Estimates, from a fitted model

Columns: ML-estimated microhardness [gigapascals]; ML-estimated bulk modulus [GPa]; ML-estimated volume per atom [Å³ per atom]; ML-estimated melting temperature [K]; ML-estimated heat conductivity [W/mK]
Hf0.6Al0.4N 26.3, 247, 10.64, 2792, 36.3
AgCu3SiSe4 2.33, 65, 20.4, 1053, 0.468
SrMg2P2 4.94, 55, 23.2, 1838, 6.9
Y0.4Sc0.6N 17.7, 198, 12.47, 2899, 10.2
Co2BrSi 5.1, 67, 15.79, 1151, 18.7
GdCr6Si6 10.7, 145, 13.62, 1737, 4.79
Li2MgGe 3.20, 42.7, 16.82, 1178, 3.43
Cu2VO3(PO4) 5.4, 72, 11.80, 1248, 2.43
Al3B4 10.2, 151, 9.75, 1556, 174
FeBS 9.9, 134, 11.19, 1405, 14.5
MnSi2 12.1, 152, 12.21, 1498, 10.3
Co4Ni2O 3.87, 180, 10.88, 1499, 26.8
Sb4AlB6 11.3, 101, 15.68, 1488, 28.7
Ti0.3W0.7C 29.1, 367, 10.30, 2978, 32.6
TiAlZn 5.7, 112, 15.72, 1503, 18.2
Ta0.96Zr0.04 1.90, 198, 18.29, 3060, 38.8